A fitted model's guesses for real and hypothetical materials

Pt(111)/NiGe(011) interface by ML-r2SCAN+rVV10 (remark: this method failed a lab check) → work of separation W_sep 3.16 J/m²
AgMg(110)/TiSi-terminated Ti₅Si₃(10−11) interface by ML-r2SCAN+rVV10 (remark: this method failed a lab check) → work of separation W_sep 2.19 J/m²
Ir(001)/BaF₂(110) interface by ML-r2SCAN+rVV10 (remark: this method failed a lab check) → work of separation W_sep 0.56 J/m²
Tl(0001)/KCl(001) interface by ML-r2SCAN+rVV10 (remark: this method failed a lab check) → work of separation W_sep 0.24 J/m²
AgMg(110)/MoO₂(100) interface by ML-r2SCAN+rVV10 (remark: this method failed a lab check) → work of separation W_sep 1.64 J/m²
Cu(001)/CaTiO₃(001) interface by ML-r2SCAN+rVV10 (remark: this method failed a lab check) → work of separation W_sep 1.05 J/m²
Pb(001)/LiYF₄(112) interface by ML-r2SCAN+rVV10 (remark: this method failed a lab check) → work of separation W_sep 0.24 J/m²
Na(110)/LaOCl(001) interface by ML-r2SCAN+rVV10 (remark: this method failed a lab check) → work of separation W_sep 0.24 J/m²
Sr(111) on PtSi(011) (MnP structure) by ML-r2SCAN+rVV10 (remark: this method failed a lab check) → work of separation W_sep 2.36 J/m²
Zn(0001)/brookite-structured TiO₂(001) interface by ML-r2SCAN+rVV10 (remark: this method failed a lab check) → work of separation W_sep 0.58 J/m²
RuAl(110) on Si2N2O(010) (sinoite structure) by ML-r2SCAN+rVV10 (remark: this method failed a lab check) → work of separation W_sep 2.39 J/m²
Na(110)/Ca-terminated CaSnO₃(010) interface by ML-r2SCAN+rVV10 (remark: this method failed a lab check) → work of separation W_sep 0.60 J/m²